| Compound | Method | Specific interfacial energy [J m-2] |
|---|---|---|
| titanium nitride contact on aluminum arsenide (110) | ML-r2SCAN meta-GGA | 1.90 |
| platinum monogermanide contact on boron phosphide (001) | ML-r2SCAN meta-GGA | 0.82 |
| NbNi3 contact on β-Ga2O3 (010) | ML-r2SCAN meta-GGA | 1.36 |
| WIr on c-BN(110) | ML-r2SCAN meta-GGA | 4.24 |
| WC on InAlP2(001) | ML-r2SCAN meta-GGA | 2.26 |
| CuZn on Ga2AsP(001) | ML-r2SCAN meta-GGA | 1.03 |
| ScRh3 contact on silicon (110) | ML-r2SCAN meta-GGA | -1.82 |
| nickel monoaluminide contact on 3C-SiC (100) | ML-r2SCAN meta-GGA | 2.05 |
| HfRh3 contact on Ga2AsP (110) | ML-r2SCAN meta-GGA | 0.14 |
| NbAu2 contact on AlGaAs2 (001) | ML-r2SCAN meta-GGA | 1.10 |
| Be4B on c-BN(110) | ML-r2SCAN meta-GGA | 3.58 |
| beryllium contact on F-terminated diamond (110) | ML-r2SCAN meta-GGA | -3.35 |
| Au3Cu contact on aluminum arsenide (001) | ML-r2SCAN meta-GGA | 0.48 |
| pentaniobium trisilicide contact on aluminum arsenide (001) | ML-r2SCAN meta-GGA | 1.39 |
| niobium diboride contact on H-terminated diamond (110) | ML-r2SCAN meta-GGA | 1.46 |
| nickel monoboride contact on cadmium selenide (0001) | ML-r2SCAN meta-GGA | 1.07 |